Estimated by a model fitted to DFT

Q: What does estimated r2SCAN+rVV10 give for TaTe4(100)/Ca3SnO(110) (remark: this method failed a lab check: work of separation)?
A: The interfacial work of separation is 1.1 J/m2.

Task: estimate the estimated r2SCAN+rVV10 result for Au(001) on PbWO4(101) (scheelite structure) (remark: this method failed a lab check: a work of adhesion's change between two substrates).
Answer: interfacial work of separation 0.5 J/m2

Q: What does estimated r2SCAN+rVV10 give for Pt3Ge(112)/LiZnP(110) (remark: this method failed a lab check: work of separation)?
A: The interfacial work of separation is 1.9 J/m2.

Q: What does estimated r2SCAN+rVV10 give for KYS2(0001)/Ba2ZnN2(001)?
A: The interfacial work of separation is 0.6 J/m2.

Q: What does estimated r2SCAN+rVV10 give for I-4 Ni3P(110) on R-3m Bi4Se3(0001)?
A: The interfacial work of separation is 1 J/m2.

Q: What does estimated r2SCAN+rVV10 give for TaO2(101)/B13C2(01-12)?
A: The interfacial work of separation is 3.6 J/m2.

Task: estimate the estimated r2SCAN+rVV10 result for Fm-3m TaC(100) on P63/mmc AuSn(0001).
Answer: interfacial work of separation 1.6 J/m2

Q: What does estimated r2SCAN+rVV10 give for TiSe2(0001)/Zr5Te4(110)?
A: The interfacial work of separation is 0.8 J/m2.